Estimated by a model fitted to DFT

With estimated r2SCAN+rVV10, we obtain for CoAl(110)/ilmenite-type ZnTiO3(0001) (remark: this method failed a lab check: a work of adhesion's change between two substrates) a separation work of 1.07 J/m2.

With estimated r2SCAN+rVV10, we obtain for P-421c Pd4S(001) on Fm-3m ZrB12(100) an ideal work of separation (W_sep) of 4.15 J/m2.

With estimated r2SCAN+rVV10, we obtain for a film of LaRu2(110) (Fd-3m) on MgPd(110) (Pm-3m) an ideal work of separation (W_sep) of 2.64 J/m2.

Calculations on a film of Ir(100) (Fm-3m) on TiSb2(110) (I4/mcm) with estimated r2SCAN+rVV10 yield an ideal work of separation (W_sep) of 4.16 J/m2.

Calculations on a film of Ru7B3(0001) (P63mc) on Ti5Si3(0001) (P63/mcm) with estimated r2SCAN+rVV10 yield an ideal work of separation (W_sep) of 5.44 J/m2.

Calculations on a film of Co2MnGa(111) (Fm-3m) on AlAs(111)A (F-43m) with estimated r2SCAN+rVV10 (remark: this method failed a lab check: work of separation) yield an ideal work of separation (W_sep) of 2.84 J/m2.

Calculations on a film of TmIn3(111) (Pm-3m) on Ni2B(110) (I4/mcm) with estimated r2SCAN+rVV10 yield an ideal work of separation (W_sep) of 3.31 J/m2.

Calculations on a film of CuBS2(110) (I-42d) on SiO2(101) (I-42d) with estimated r2SCAN+rVV10 yield an ideal work of separation (W_sep) of 1.2 J/m2.

Calculations on Pd(001)/Ti-ended Mn5Si3-type Ti5Si3(10−11) with estimated r2SCAN+rVV10 (remark: this method has passed no lab check, and failed one on pairs that react) yield a separation work of 4.96 J/m2.

Calculations on Pm-3n Mo3Ge(111) on P41212 Ti5Si4(100) with estimated r2SCAN+rVV10 yield an ideal work of separation (W_sep) of 4.84 J/m2.

Calculations on Fddd TiGe2(111) on P6/mmm MgB2(10-10) with estimated r2SCAN+rVV10 yield an ideal work of separation (W_sep) of 2.33 J/m2.

With estimated r2SCAN+rVV10, we obtain for a film of HfO2(001) (P42/nmc) on FeS2(100) (Pa-3) an ideal work of separation (W_sep) of 0.44 J/m2.

With estimated r2SCAN+rVV10, we obtain for a film of TaBO4(110) (I41/amd) on B6O(10-11) (R-3m) an ideal work of separation (W_sep) of 3.2 J/m2.

Calculations on a film of Rb2PtCl6(110) (Fm-3m) on SrTiO3(100) (Pm-3m) with estimated r2SCAN+rVV10 yield an ideal work of separation (W_sep) of 0.29 J/m2.

Calculations on Pnma PtSi(011) on P-3m1 CaMg2Sb2(10-11) with estimated r2SCAN+rVV10 (remark: this method failed a lab check: work of separation) yield an ideal work of separation (W_sep) of 1.21 J/m2.

With estimated r2SCAN+rVV10, we obtain for Fm-3m Al(110) on Pm-3m ThTe(110) an ideal work of separation (W_sep) of 1.74 J/m2.

Calculations on CuPd(110) on TiSi2(001) (C54 structure) with estimated r2SCAN+rVV10 (remark: this method has passed no lab check, and failed one on pairs that react) yield a separation work of 3.77 J/m2.

Calculations on Im-3m W(111) on I4/m Ga2Te5(101) with estimated r2SCAN+rVV10 (remark: this method failed a lab check: work of separation) yield an ideal work of separation (W_sep) of 2.9 J/m2.

With estimated r2SCAN+rVV10, we obtain for a film of MoB2(10-14) (R-3m) on SnTe(111) (Fm-3m) (remark: this method failed a lab check: work of separation) an ideal work of separation (W_sep) of 1.35 J/m2.

Calculations on P213 RhSi(110) on Pm-3m Pd3Sn(110) with estimated r2SCAN+rVV10 yield an ideal work of separation (W_sep) of 3.16 J/m2.

Calculations on Ni(111)/monoclinic tungsten trioxide-type WO3(−101) with estimated r2SCAN+rVV10 (remark: this method failed a lab check: a work of adhesion's change between two substrates) yield a separation work of 1.01 J/m2.

With estimated r2SCAN+rVV10, we obtain for a film of CoPt(001) (P4/mmm) on MgAu(111) (Pm-3m) an ideal work of separation (W_sep) of 2.91 J/m2.

Calculations on a film of RbO(011) (Immm) on YNiSb(110) (F-43m) with estimated r2SCAN+rVV10 yield an ideal work of separation (W_sep) of 0.69 J/m2.

Calculations on a film of ScSb(100) (Fm-3m) on FeRh(110) (Pm-3m) with estimated r2SCAN+rVV10 yield an ideal work of separation (W_sep) of 2.29 J/m2.

With estimated r2SCAN+rVV10, we obtain for a film of CaGeN2(001) (I-42d) on HfGeTe4(010) (Cmc21) an ideal work of separation (W_sep) of 0.66 J/m2.

With estimated r2SCAN+rVV10, we obtain for a film of CoGe2(111) (Cmce) on RhTe(10-10) (P63/mmc) an ideal work of separation (W_sep) of 1.64 J/m2.

Calculations on P6222 TaGe2(10-11) on P-31m Ta2N(10-10) with estimated r2SCAN+rVV10 yield an ideal work of separation (W_sep) of 3.34 J/m2.

With estimated r2SCAN+rVV10, we obtain for a film of TlErS2(0001) (R-3m) on HfO2(010) (Pbca) an ideal work of separation (W_sep) of 0.28 J/m2.

Calculations on a film of Li(100) (Im-3m) on MnPt(001) (P4/mmm) with estimated r2SCAN+rVV10 yield an ideal work of separation (W_sep) of 2.79 J/m2.

With estimated r2SCAN+rVV10, we obtain for a film of SrAgP(10-12) (P63/mmc) on MgBe2N2(10-11) (P-3m1) an ideal work of separation (W_sep) of 0.66 J/m2.

Calculations on a film of Be(0001) (P63/mmc) on NbAu2(10-11) (P6/mmm) with estimated r2SCAN+rVV10 yield an ideal work of separation (W_sep) of 3.39 J/m2.

Calculations on P63/mmc Tm(10-11) on Fm-3m Rb2SnCl6(111) with estimated r2SCAN+rVV10 (remark: this method failed a lab check: work of separation) yield an ideal work of separation (W_sep) of 2.16 J/m2.